* amorphous Zr33La25Fe25Ti17 oxide: ML-r²SCAN+rVV10 (remark: a learned potential made the glass) density 5.42 g/cm³
* 72.6ZrO$_2$·27.4Al$_2$O$_3$ glass: ML-r²SCAN+rVV10 (remark: a learned potential made the glass) density 4.67 g/cm³
* amorphous Ge2S85Se13: ML-r²SCAN+rVV10 (remark: a learned potential made the glass) density 2.33 g/cm³
* Nb$_{21}$Sb$_{48}$Te$_{31}$ glass: ML-r²SCAN+rVV10 (remark: a learned potential made the glass) density 6.17 g/cm³
* 57.5Al$_2$O$_3$·25.2BaO·17.3SiO$_2$ glass: ML-r²SCAN+rVV10 (remark: a learned potential made the glass) density 3.44 g/cm³
* 59Al$_2$O$_3$·26Ta$_2$O$_5$·15P$_2$O$_5$ glass: ML-r²SCAN+rVV10 (remark: a learned potential made the glass) density 4.53 g/cm³
* amorphous Ge26Ga11Se63: ML-r²SCAN+rVV10 (remark: a learned potential made the glass) density 4.41 g/cm³
* 60.1ZnO·22.4In$_2$O$_3$·17.5Ta$_2$O$_5$ glass: ML-r²SCAN+rVV10 (remark: a learned potential made the glass) density 6.96 g/cm³
* (SnO$_2$)$_{0.883}$(Ga$_2$O$_3$)$_{0.084}$(In$_2$O$_3$)$_{0.034}$ glass: ML-r²SCAN+rVV10 (remark: a learned potential made the glass) density 6.47 g/cm³
* Si$_{23}$Te$_{44}$Se$_{33}$ glass: ML-r²SCAN+rVV10 (remark: a learned potential made the glass) density 4.27 g/cm³
* 49.7SnO$_2$·46.6MgO·3.6Ga$_2$O$_3$ glass: ML-r²SCAN+rVV10 (remark: a learned potential made the glass) density 5.32 g/cm³
* Ga$_{36}$Ge$_{14}$Te$_6$Se$_{44}$ glass: ML-r²SCAN+rVV10 (remark: a learned potential made the glass) density 4.95 g/cm³
* Hf$_{0.43}$Y$_{0.23}$Zr$_{0.19}$Si$_{0.15}$O$_{1.466}$N$_{0.279}$ glass: ML-r²SCAN+rVV10 (remark: a learned potential made the glass) density 6.86 g/cm³
* 20.5Ga$_2$O$_3$·39.8ZrO$_2$·39.8HfO$_2$ glass: ML-r²SCAN+rVV10 (remark: a learned potential made the glass) density 6.79 g/cm³
* amorphous As30Ge36Te34: ML-r²SCAN+rVV10 (remark: a learned potential made the glass) density 5.28 g/cm³
* amorphous Ag56In29Zn15 oxide: ML-r²SCAN+rVV10 (remark: a learned potential made the glass) density 7.05 g/cm³
* Fe$_{67}$Co$_{22}$Nb$_{11}$ glass: ML-r²SCAN (remark: a learned potential made the glass) density 8.09 g/cm³
* amorphous Fe55Sr19Al14Ti12 oxide: ML-r²SCAN+rVV10 (remark: a learned potential made the glass) density 4.47 g/cm³
* amorphous Si85P15 oxynitride with 34% N: ML-r²SCAN+rVV10 (remark: a learned potential made the glass) density 2.57 g/cm³
* Si$_{0.49}$Zr$_{0.28}$La$_{0.23}$O$_{1.002}$N$_{0.589}$ glass: ML-r²SCAN+rVV10 (remark: a learned potential made the glass) density 4.57 g/cm³
* amorphous Si18Te65S17: ML-r²SCAN+rVV10 (remark: a learned potential made the glass) density 4.52 g/cm³
* 69TiO$_2$·14.9Lu$_2$O$_3$·16.1ZnO glass: ML-r²SCAN+rVV10 (remark: a learned potential made the glass) density 5.72 g/cm³
* 39HfO$_2$·39ZrO$_2$·13.4Y$_2$O$_3$·8.5Sc$_2$O$_3$ glass: ML-r²SCAN+rVV10 (remark: a learned potential made the glass) density 6.56 g/cm³
* 29.8K$_2$O·47.3HfO$_2$·22.9Nb$_2$O$_5$ glass: ML-r²SCAN+rVV10 (remark: a learned potential made the glass) density 5.29 g/cm³
* (HfO$_2$)$_{0.89}$(ZrO$_2$)$_{0.06}$(SiO$_2$)$_{0.05}$ glass: ML-r²SCAN+rVV10 (remark: a learned potential made the glass) density 8.94 g/cm³
* 47Al$_2$O$_3$·39Nb$_2$O$_5$·14Ta$_2$O$_5$ glass: ML-r²SCAN+rVV10 (remark: a learned potential made the glass) density 4.56 g/cm³
* 63HfO$_2$·26TiO$_2$·11MgO glass: ML-r²SCAN+rVV10 (remark: a learned potential made the glass) density 7.65 g/cm³
* amorphous Si27Ge22S42Te9: ML-r²SCAN+rVV10 (remark: a learned potential made the glass) density 2.94 g/cm³
* 55Al$_2$O$_3$·32.6GeO$_2$·12.4ZrO$_2$ glass: ML-r²SCAN+rVV10 (remark: a learned potential made the glass) density 3.78 g/cm³
* As$_{13}$Sb$_{26}$Te$_{61}$ glass: ML-r²SCAN+rVV10 (remark: a learned potential made the glass) density 5.76 g/cm³
* Ge$_{20}$Si$_{30}$Se$_{50}$ glass (at.%): ML-r²SCAN+rVV10 (remark: a learned potential made the glass) density 3.76 g/cm³
* Ge$_{21}$Sb$_8$Te$_{71}$ glass: ML-r²SCAN+rVV10 (remark: a learned potential made the glass) density 5.54 g/cm³